Estimated by a model fitted to DFT

formula, space group, case, method, result
polar orthorhombic HfO2, -, Lu on Hf's site next to a vacancy of Hf, surrogate HSE06, energy gain upon Lu_Hf(-1) + v_Hf(-2) → Lu_Hf–v_Hf(-3) -0.08 eV
SiC, P63mc, "Ti_Si-V_Si pair in charge state -4, 4H", ML-r2SCAN, migration barrier 3.68 eV